Within ML-r2SCAN+rVV10 with HSE06 band edges, monolayer GaTe on TiC(100) (remark: this method failed a lab check) is found to have an electron barrier of 0.9 eV.